# Properties predicted by machine learning for real and hypothetical materials (not simulated directly)

ML-r²SCAN+rVV10 gives CsPaCl₅ (C2/c) a compression modulus of 17.9 GPa. ML-r²SCAN+rVV10 predicts that CaGeN₂(110) [I4̄2d]/InS(101) [Pnnm] (remark: this method failed a lab check) has an interface separation energy of 1.31 J m⁻². ML-r²SCAN+rVV10 predicts that the (112̄0) facet of AlTa₂ (P3̄m1) has a vacuum work function of 4.72 eV. ML-r²SCAN+rVV10 with HSE06 band edges gives TiIr₃(110) [Pm3̄m]/SnO₂(101) [P4₂/mnm] (remark: this method failed a lab check) an electron Schottky barrier of 0.10 eV. ML-r²SCAN+rVV10 gives Al₀.₆Si₀.₁₈P₀.₁₆Li₀.₀₆Ox glass (remark: a learned potential made the glass) an E_form of -2.99 eV atom⁻¹. ML-r2SCAN meta-GGA gives Sc6TiO5 (C2/m) an ω_p of 2.04 eV. ML-HSE06 hybrid DFT predicts that the (001) surface of Al2GeS4 (C2/m) (from the bulk band edges) has an ionization potential of 5.47 eV. ML-HSE06 hybrid DFT gives N on O's site in Li2Si2O5 (Imm2) (remark: further charges may be stable) an acceptor ionization energy (0/-1) of 2.77 eV.